Estimated by a model fitted to DFT

Calculations on a cubic C(110)/monoclinic ScTaO4(110) junction with ML-r2SCAN+rVV10 yield a work of interfacial separation of 1.08 J m-2.

With ML-r2SCAN+rVV10, we obtain for I4/mcm Fe2B(211) on Pm-3m CoGa(110) a work of interfacial separation of 3.68 J m-2.

Calculations on a cubic Mo3Si(111)/β-Zr2N2S(0001) junction with ML-r2SCAN+rVV10 (remark: this method failed a lab check: work of separation) yield a work of interfacial separation of 3.04 J m-2.

With ML-r2SCAN+rVV10, we obtain for a B2 YAg(110)/trigonal Mg4Ta2O9(0001) junction (remark: this method failed a lab check: work of separation) a work of interfacial separation of 1.16 J m-2.

With ML-r2SCAN+rVV10, we obtain for P4/nmm CuMnAs(001) on Pm-3m Cu3Au(111) a work of interfacial separation of 3 J m-2.

Calculations on I4/m Ti5Se4(110) on Pm-3m HoMg(100) with ML-r2SCAN+rVV10 yield a work of interfacial separation of 1.78 J m-2.

With ML-r2SCAN+rVV10, we obtain for an orthorhombic ScAlO3(110)/hexagonal AlN(10-10) junction a work of interfacial separation of 2.5 J m-2.

With ML-r2SCAN+rVV10, we obtain for Fd-3m HfW2(110) on P42/mnm MgF2(110) (remark: this method failed a lab check: work of separation) a work of interfacial separation of 0.96 J m-2.